Rough figures, taken from calculations and perturbed at random.

For Mg migration by the vacancy mechanism in BN (F-43m, zinc-blende, on B's site, paired with a vacancy of B, charge -4) (remark: The guest and the vacancy have formal charges of one sign, so they may repel, and be kept together only by the definition), the approximate r2SCAN 3D migration barrier is about 3.19 eV.
For the β-Al1.25In0.25Ga0.5O3/β-(Al0.25Ga0.75)2O3 heterojunction, (010) orientation, at the in-plane lattice constant of β-Ga2O3, the conduction-band offset (β-Al0.5Ga1.5O3 minus β-Al1.25In0.25Ga0.5O3) expected from approximate dielectric-dependent hybrid with spin–orbit coupling is about -0.3 eV.
For reference, the approximate r2SCAN energy for Ga-site substitution in the GaAs interior with respect to the main interfacial site for B substituting for Al or Ga at the Al0.25Ga0.75As/GaAs(001) interface (1.56×10¹⁴ per cm²) is 0.0 eV.
For the C-Li pair (C_N–Li_Al) in wurtzite AlN (remark: C_N–Li_Al can rearrange into a lower defect), the metastable charge-state transition level (−/0) referenced to the VBM expected from approximate r2SCAN is 0.43 eV.
With approximate HSE06, the charge-state transition level (+/3+) referenced to the VBM for the N-N pair (N_O–N_O) in ZrSiO4 (I41/amd, #141) (remark: the host may rearrange around N_O–N_O(+3)) is 2.23 eV.
Approximate HSE06 | S diffusing interstitially in bixbyite Y2O3 (Ia-3, #206, doubly negative) (remark: In r2SCAN a form with the displaced host atom further from the guest, or the host further rearranged, lies up to 1.1 eV below the lowest compact form) | 3D migration barrier | about 1.37 eV
In the case of Nb on Hf's site next to interstitial N in monoclinic HfO2 (P21/c) (remark: Nb_Hf–N_i can rearrange into a lower defect; N_i can rearrange into a lower defect), the association energy (isolated defects minus complex) for Nb_Hf^{+} + N_i^{3+} ⇌ (Nb_Hf–N_i)^{4+} from approximate HSE06 is about 0.33 eV.
Estimated GB segregation free energy for W solute in Pt at 750 K (approximate r2SCAN): about 0.0 eV.
The association energy (isolated defects minus complex) for neutral defects obtained with approximate HSE06 for C on Si's site next to interstitial Cl in diamond cubic Si (Fd-3m) (remark: the host may rearrange around C_Si–Cl_i(0)) is about 0.52 eV.
Entry for the C-Hf pair (C_O–Hf_Zr) in monoclinic ZrO2 (remark: C_O–Hf_Zr(+6) may not be converged; C_O(+6) may not be converged): approximate HSE06 association energy (isolated defects minus complex) for C_O^{6+} + Hf_Zr^{0} ⇌ (C_O–Hf_Zr)^{6+} = -0.3 eV.
